Formula; Symmetry; Case; Method; Surface formation energy [J m-2]
CsCd4As3; P4/mmm; (105) surface; ML-r2SCAN; 0.36